Surrogate-model predictions

- monoclinic HfO2, nearest-neighbor pair of interstitial Fe and substitutional Sr on the Hf sublattice: ML-HSE06 (remark: shallow levels aren't counted) position of the +2/+1 level above the VBM 1.18 eV